Task: estimate the ML-r2SCAN+U result for Na9Fe3Cu10Ag3O26 (Cmcm).
Answer: G-modulus 45.1 GPa

Task: estimate the ML-r²SCAN result for Sr2SnGeN (P21/m).
Answer: G-modulus 25.3 GPa